Bi2CdTeSe2 in Imm2
functional: ML-HSE06
predicted electronic band gap: 0.00 eV

Cs2GeI5F in I4mm
functional: ML-HSE06
predicted electronic band gap: 0.95 eV

Ag2 O5 Se1 in Pnnm, no. 58
functional: ML-GW (G₀W₀@HSE06)
predicted electronic band gap: 1.63 eV

MgRu2Ir3 in P-1
functional: ML-HSE06
predicted electronic band gap: 0.00 eV

Ir1 Ni1 Si1 in P4/nmm, no. 129
functional: ML-HSE06
predicted electronic band gap: 0.00 eV

Ag1 Ho3 Rb1 in I4/mmm, no. 139
functional: ML-HSEsol
remark: 4f levels left out
predicted electronic band gap: 0.00 eV

Tb7Cu3Te12 in P31m
functional: ML-HSE06
remark: 4f levels left out
predicted electronic band gap: 1.04 eV

CuInZrSe2S in Pnma
functional: ML-HSE06
predicted electronic band gap: 0.90 eV

O32 Ru8 S7 Si1 in P1, no. 1
functional: ML-HSE06
predicted electronic band gap: 1.70 eV

Ba4 Bi5 Ca4 Li1 in I4̄, no. 82
functional: ML-HSE06
predicted electronic band gap: 1.08 eV

Si2 Te6 Ti1 in Pbca, no. 61
functional: ML-HSE06
predicted electronic band gap: 0.86 eV

F3 O3 S1 Tl3 in R3m, no. 160
functional: ML-HSE06
predicted electronic band gap: 4.89 eV

Rb2Ba2Mg11Sb2F34 in P-1
functional: ML-DD-r²SCANH with spin-orbit coupling
predicted electronic band gap: 8.58 eV

PtH₁₄C₁₀O₄ in P1̄, no. 2
functional: ML-HSE06
predicted electronic band gap: 3.49 eV

C₁₆H₂₀FeLiN in P1̄, no. 2
functional: ML-HSE06
predicted electronic band gap: 4.45 eV

Cd7 S1 Te6 in R3m, no. 160
functional: ML-DD-r²SCANH with spin-orbit coupling
predicted electronic band gap: 1.27 eV

B3 Ga2 Li2 O9 Rb1 in P2/c, no. 13
functional: ML-HSE06
predicted electronic band gap: 5.96 eV

C₄H₁₅N₅O₅S in P1̄, no. 2
functional: an ML model of an optimally tuned hybrid with spin-orbit coupling
predicted electronic band gap: 7.82 eV

Cs4 P2 Zn1 in Cc, no. 9
functional: ML-G0W0 with spin-orbit coupling
predicted electronic band gap: 1.77 eV

Br1 Nb1 Se1 in C2/m, no. 12
functional: ML-HSE06
predicted electronic band gap: 0.34 eV

CsRb5Cd6F18 in C2/m
functional: ML-HSE06
predicted electronic band gap: 5.48 eV

As10 P5 Sc15 Y7 in Pm, no. 6
functional: ML-HSE06
predicted electronic band gap: 0.00 eV

Co1 Cr1 Cs2 Te2 in C2/c, no. 15
functional: ML-HSE06
predicted electronic band gap: 1.28 eV

Ca1 Cd1 Ge1 Li2 O7 Si1 in P3̄1m, no. 162
functional: ML-HSE06
predicted electronic band gap: 4.75 eV